Machine-learning estimates, not calculations

cubic InSb(111)B covered by hexagonal Ti<sub>2</sub>AlC(0001)
functional: estimated r2SCAN+rVV10
remark: this method failed a lab check: work of separation
interface separation energy: 3.2 J/m2

Rh(111) on CeO2(110) (fluorite structure)
functional: estimated r2SCAN+rVV10
remark: this method failed a lab check: a work of adhesion's change between two substrates
work of interfacial separation per unit area: 1.64 J/m2